These calculated values have been blurred a little, so none is exact

Calculations on a pair made of lithium in an interstitial position and a cadmium-for-gallium substitution (Li_i–Cd_Ga) in wurtzite gallium nitride in P6_3mc with approximate HSE06 yield an E_b (> 0 is attractive) for Cd_Ga⁰ + Li_i⁺¹ -> (Cd_Ga–Li_i)⁺¹ of 0.5 eV.

With approximate HSE06, we obtain for Fe_i migration in silicon carbide in P6_3mc (4H, charge state +2) (remark: At the highest saddle the closed shell isn't the lowest electronic state; If the spin changes on the way, to 4 unpaired electrons, the barrier in r2SCAN could be as low as 2.48 eV; If the spin changes on the way, to 4 unpaired electrons, the barrier in HSE06 could be as low as 2.27 eV; If the spin changes on the way, to 2 unpaired electrons, the barrier in r2SCAN in the smaller cell could be as low as 2.63 eV) a ΔE_m for migration in the (0 0 1) plane of 3.68 eV.